Rough figures, taken from calculations and perturbed at random

* Al2O3, He(i) in the 0 charge state, θ-phase: approximate HSE06 long-range migration barrier (along [0 1 0]) 0.86 eV
* BN [F-43m], C replacing a N atom paired with a Si atom occupying a B site: approximate HSE06 binding energy (positive if they attract) (C_N(0) + Si_B(+1) → C_N–Si_B(+1)) 0.27 eV
* rutile SnO2, F_O-V_Sn complex: approximate HSE06 (remark: the host may rearrange around F_O–v_Sn(0); F_O–v_Sn can rearrange into a lower defect; the host may rearrange around v_Sn(-1); v_Sn can rearrange into a lower defect) binding energy of the complex formed via F_O(+1) + v_Sn(-1) → F_O–v_Sn(0) 1.66 eV
* β-Ga2O3 [C2/m], Be on Ga's site next to Ca on Ga's site: approximate HSE06 (remark: the host may rearrange around Be_Ga–Ca_Ga(+1)) binding energy (positive if they attract) (Fermi level at the host's own trapped hole's level) 0.94 eV
* baddeleyite-type HfO2, yttrium substituting for hafnium beside lutetium at a hafnium site: approximate HSE06 (remark: the host may rearrange around Lu_Hf–Y_Hf(+2); the host may rearrange around Y_Hf(+1)) binding energy associated with Lu_Hf(+1) + Y_Hf(+1) → Lu_Hf–Y_Hf(+2) 1.24 eV
* quartz (SiO2) [P3221], nearest-neighbour pair of the Al_Si substitutional defect and the Hf_Si substitutional defect: approximate HSE06 (remark: the host may rearrange around Al_Si–Hf_Si(+1)) distance of the +1/0 level below the conduction band 7.74 eV
* HfSiO4 [I41/amd], F_O-P_Si complex: approximate HSE06 binding energy evaluated at mid-gap -1.21 eV
* GaSb, diffusing C interstitials with charge 0, zinc-blende: approximate r2SCAN long-range migration barrier (in all three dimensions) 0.63 eV
* C [Fd-3m], O on the C sublattice paired with the N_C substitutional defect at nearest-neighbour distance: approximate HSE06 fixed-charge binding energy for N_C(+1) + O_C(0) → N_C–O_C(+1) 3.15 eV
* SiGe, ordered as zinc blende (the real alloy is random), +1 state of Li on interstitial sites: approximate HSE06 energy barrier for diffusion (excluding formation) (in all three dimensions) 0.75 eV
* 4H-SiC, scandium substituting for silicon beside substitutional chlorine on the carbon sublattice: approximate HSE06 binding energy of the complex formed via Cl_C(+1) + Sc_Si(-1) → Cl_C–Sc_Si(0) 1.34 eV
* zinc-blende GaAs, mobile interstitial Al [+1]: approximate r2SCAN migration barrier (in all three dimensions) 1.46 eV
* wurtzite AlN [P63mc], one Hf atom in place of a host Al atom as a nearest neighbour of the N monovacancy: approximate HSE06 binding energy of the neutral pair 3.41 eV
* Au, vacancy-assisted Ru on Au sites (with V_Au), fcc: approximate r2SCAN migration barrier (in all three dimensions) 1.29 eV
* wurtzite GaN, indium in place of one gallium atom next to a Mg_Ga substitution: approximate HSE06 binding energy (positive if they attract) (In_Ga(0) + Mg_Ga(-1) → In_Ga–Mg_Ga(-1)) -0.15 eV
* zinc-blende InP, Be substituting for In adjacent to a vacancy on the In sublattice: approximate HSE06 (remark: Be_In–v_In can rearrange into a lower defect; v_In can rearrange into a lower defect) binding energy associated with Be_In(-1) + v_In(-2) → Be_In–v_In(-3) -0.12 eV